Surrogate-model predictions

Crystal, Functional, Remark, Work of separation [J m⁻²]
cubic Na(100)/tetragonal TaP(001), ML-estimated r2SCAN+rVV10, -, 1.4
Pnma NiGe(001) on Fd-3m YRh2(100), ML-estimated r2SCAN+rVV10, -, 3.7
Be(0001)/Nb₂O₅(100) interface, ML-estimated r2SCAN+rVV10, this method failed a lab check: a work of adhesion's change between two substrates, 1.2
cubic AuZn(100)/hexagonal Mo₂GaC(0001), ML-estimated r2SCAN+rVV10, -, 3.9
tetragonal TaMoN(001)/cubic ScPt(110), ML-estimated r2SCAN+rVV10, -, 1.8
Fm-3m Pd(111) on F-43m InAs(110), ML-estimated r2SCAN+rVV10, this method failed a lab check: work of separation, 2.3
Li(110)/corundum-structured Al₂O₃(0001) interface, ML-estimated r2SCAN+rVV10, this method failed a lab check: a work of adhesion's change between two substrates, 2
hexagonal Ti₃AlC₂(0001)/cubic LuIr₂(111), ML-estimated r2SCAN+rVV10, -, 5.6